Surrogate-model predictions

formula & symmetry & system & theory & result \\
\hline
β-Ga2O3 & - & C atom at an interstitial site beside Be at a Ga site & estimated HSE06 & binding energy in the neutral charge state 3.44 eV \\
wurtzite GaN & P63mc & 1NN complex of the Ag-on-Ga substitution with the Fe_Ga substitutional defect & ML-estimated HSE06 & pair binding energy (Ag_Ga(-1) + Fe_Ga(0) → Ag_Ga–Fe_Ga(-1)) 0.32 eV \\
bulk 2H-MoS2 & - & substitutional boron on the molybdenum sublattice next to an extra, interstitial beryllium atom & surrogate HSE06 & Fermi-level-dependent binding energy at mid-gap 3.01 eV \\
4H-SiC & P63mc & germanium at a silicon site beside a Ga_C substitution & ML-HSE06 & binding energy (attraction positive) for Ga_C(0) + Ge_Si(0) → Ga_C–Ge_Si(0) 0.06 eV \\